Machine-learning estimates, not calculations

With ML-estimated r²SCAN+rVV10, we obtain for P63/mmc Ti(0001) on Pmmn Cu3Ge(100) a work of separation of 3.79 J/m².